Estimates for ideal, clean interfaces

Compound; Functional; Remark; Work of separation per unit area [J/m²]
Ti₂O₃(0001) [R3̄c]/Ca₂PI(0001) [R3̄m]; surrogate r2SCAN+rVV10; this method failed a lab check: work of separation; 0.52
TiRu(110) [Pm3̄m]/CdZnTe₂(112) [P4̄m2] [zincblende (110)]; surrogate r2SCAN+rVV10; this method failed a lab check: work of separation; 2.11
Ti₃AlN(111) [Pm3̄m]/NbN(101̄1) [P6̄m2]; surrogate r2SCAN+rVV10; -; 3.89
Nb₃S₄(101̄0) [P6₃/m]/AlB₂(101̄1) [P6/mmm]; surrogate r2SCAN+rVV10; -; 1.67
YbIn(100) [Pm3̄m]/ZnAs(001) [Pbca]; surrogate r2SCAN+rVV10; this method failed a lab check: work of separation; 1.64
PtAs₂(100) [Pa3̄]/MgSiAs₂(101) [I4̄2d]; surrogate r2SCAN+rVV10; -; 1.13
La(0001) [P6₃/mmc]/Mg(101̄0) [P6₃/mmc]; surrogate r2SCAN+rVV10; -; 1.71
ZnSiAs₂(110) [I4̄2d]/RbDyO₂(101̄4) [R3̄m]; surrogate r2SCAN+rVV10; -; 0.77
V₃Si(100) [Pm3̄n]/CuAu₃(100) [Pm3̄m]; surrogate r2SCAN+rVV10; -; 3.72
Pm-3m HoTl(110) on F-43m ScAuSn(110); surrogate r2SCAN+rVV10; this method failed a lab check: work of separation; 2.21
TiAl₃(101) [I4/mmm]/In(110) [I4/mmm]; surrogate r2SCAN+rVV10; -; 2.21
ZrS(001) [P4/nmm]/AlN(112̄0) [P6₃mc]; surrogate r2SCAN+rVV10; this method failed a lab check: work of separation; 0.59